At the ML-RPBE level, the orthorhombic FeZnGe (001) surface (Pmmm, orthorhombic) shows an adsorption energy of O by RPBE of 0.0 eV.
At the ML-r2SCAN meta-GGA level, Al<sub>0.42</sub>Si<sub>0.37</sub>Hf<sub>0.21</sub>O<sub>1.79</sub> glass (remark: a learned potential made the glass) shows a static dielectric constant of 8.
According to ML-r2SCAN meta-GGA, monoclinic dysprosium orthotantalate (DyTaO<sub>4</sub>) (C2/c, monoclinic) has an electronic permittivity of 4.3.
At the ML-r2SCAN+rVV10 level, cubic K<sub>2</sub>O(111) deposited on tetragonal CuInS<sub>2</sub>(103) (remark: this method failed a lab check) shows a work of separation of 0.8 J/m².
According to ML-r2SCAN meta-GGA, the (10-11) surface of Cs4AsO3 (P-3m1) has a work function of 1.7 eV.
According to ML-r2SCAN+rVV10, the monoclinic BaSr<sub>2</sub>GaBi<sub>4</sub>Pt<sub>3</sub> (001) surface (Cm, monoclinic) has a work function of 3.0 eV.
According to ML-r2SCAN+rVV10 with HSE06 band edges, the 1L-WSSe (Se side down)/Cu<sub>3</sub>Au(111) interface (remark: this method failed a lab check) has an electron barrier of 0.9 eV.
At the ML-r2SCAN+rVV10 level, LiSbO<sub>2</sub> (2L) (remark: this method failed a lab check) shows a work of separation of 0.28 J/m².
At the ML-r2SCAN+rVV10 level, the 1L-Sb<sub>2</sub>Te<sub>3</sub>/Mg(10-10) interface shows a unrelaxed work of separation of 0.8 J/m².
At the ML-r2SCAN+rVV10 level, the monoclinic PdRhTe<sub>4</sub> (20-1) surface (P2/m, monoclinic) shows a work function of 5.1 eV.
At the ML-r2SCAN with HSE06's shift level, Te<sub>0.6</sub>Ge<sub>0.36</sub>In<sub>0.04</sub> glass (remark: a learned potential made the glass; this method failed a lab check) shows a predicted Tauc gap of 0.4 eV.
According to ML-HSE06 hybrid DFT, monoclinic C<sub>10</sub>H<sub>10</sub>Li<sub>2</sub>O<sub>8</sub>S<sub>2</sub> (P2<sub>1</sub>/c, monoclinic) has a predicted band gap of 4.2 eV.